Surrogate-model predictions

ML-estimated r2SCAN run on bixbyite diindium trioxide (Ia-3, no. 206), vacancy-mediated tantalum diffusion on the indium sublattice, 1- charge state finished: migration barrier = 3.24 eV
estimated HSE06 run on baddeleyite-type hafnium(IV) oxide, O_Hf-Be_i complex (remark: shallow levels aren't counted) finished: transition level below conduction band (+2/+1) = 3.26 eV
ML-predicted HSE06 run on diamond cubic elemental silicon (Fd-3m, no. 227), Mg_Si-Pd_Si complex finished: binding energy (positive if they attract) (Mg_Si(0) + Pd_Si(0) → Mg_Si–Pd_Si(0)) = 2.17 eV
surrogate r2SCAN run on bulk 2H-tungsten(IV) selenide (P6_3/mmc, no. 194), interstitial sulfur diffusion, neutral charge state finished: migration barrier = 1.01 eV
estimated HSE06 run on 4H-carborundum (P6_3mc, no. 186), Al_Si-Cr_i complex (remark: shallow levels aren't counted) finished: transition level above valence band (0/-1) = 3.02 eV
ML-HSE06 run on θ-aluminum(III) oxide (C2/m, no. 12), interstitial chromium diffusion, 1+ charge state finished: migration barrier = 0.4 eV
ML-estimated HSE06 run on alpha-quartz silicon(IV) oxide (P3_221, no. 154), Ga_Si-Nb_Si complex (remark: shallow levels aren't counted) finished: transition level above valence band (0/-1) = 5.66 eV
estimated HSE06 run on monoclinic ZrO2 (P21/c), B on Zr's site next to P on Zr's site finished: binding energy (positive if they attract) (B_Zr(-1) + P_Zr(-3) → B_Zr–P_Zr(-4)) = 0.44 eV
surrogate HSE06 run on hexagonal gallium mononitride, V_Ga-K_i complex (remark: shallow levels aren't counted) finished: transition level above valence band (-1/-2) = 1.63 eV
estimated HSE06 run on HfSiO4 (I41/amd), Te on O's site next to Ti on Hf's site (remark: shallow levels aren't counted) finished: transition level above valence band (0/-1) = 3.95 eV
ML-HSE06 run on wurtzite AlN (P63mc), P on Al's site next to Ti on Al's site finished: binding energy (positive if they attract) (between neutral defects) = 0.8 eV
ML-HSE06 run on cubic yttrium sesquioxide, B_Y-Hf_Y complex finished: binding energy (positive if they attract) (B_Y(+2) + Hf_Y(+1) → B_Y–Hf_Y(+3)) = -0.08 eV